Estimates, from a fitted model

# ML-estimated bulk modulus [GPa]; ML-estimated Debye θ [K]; ML-estimated average atomic volume [Å³]
Mn3Sc2(PbO4)3, 122, 373, 12.25
Rb0.9Cs0.1I3, 6.7, 91.3, 45.9
Rb2IrO3, 46.8, 217, 18.56
Ce₄C₅, 89, 305, 17.17
Y₀.₉₉La₀.₀₁V₀.₉₉₄P₀.₀₀₆O₄, 132, 471, 13.35
Ta₀.₃₄W₀.₆₆, 280, 326, 16.75
FeBrO, 32.6, 234, 18.41
Sn₀.₈V₀.₂O₂, 204, 558, 11.40
GePS₂, 14.9, 216, 24.0
Ta₂In, 157, 274, 18.92
ordered KZn₀.₅Cd₀.₅Cl₃, 23.3, 209, 25.9
Ba₂TiIr₂O₈, 113, 317, 14.01
CoBaTe₃, 39.4, 173, 29.1
RbBaP, 24.1, 163, 36.5
H7C3N3O3F, 14.1, 339, 9.03
AgAs₁₀, 39.4, 229, 23.0
VNO₄, 23.4, 310, 13.21
LaSi₁₂Os₄, 185, 495, 15.00
H₂Pb₂SeO₄, 35.0, 186, 14.90
EuSb11.4P0.6Os4 (Im-3), 109, 258, 23.2
Al₂V₃C, 174, 575, 12.51
LiBa₂ReN₄, 74, 286, 16.94
monoclinic TaAl₂ (C2/m), 151, 425, 16.03
Zn₀.₇₃₂₆Co₀.₀₀₇₄Fe₀.₁₈Mg₀.₀₈Al₂O₄, 212, 749, 9.57
Na₀.₂Cs₀.₈H, 9.5, 155, 28.8
SrZn(SiO₃)₂, 99, 512, 11.88
NaAl₃Au₃, 97, 239, 18.35
K4CaSeO6, 44.7, 335, 16.87
N0.9Sb0.1, 11.2, 198, 15.73
NaCl-type GdO, 151, 365, 14.74
RbI3, 6.3, 91.2, 45.6
K₃HS, 19.8, 270, 27.0